Properties predicted by machine learning for real and hypothetical materials (not simulated directly)

an ML model of the study of a defect (r²SCAN+rVV10, against HSE06's band edges, with one trapped carrier's self-interaction removed) predicts that substitutional Al on the O site in orthorhombic NbTl2NaO4 (Pmn21) (remark: further charges may be stable) has a formation energy of the defect with the Fermi level at mid-gap, under growth conditions that favour it of 5.98 eV.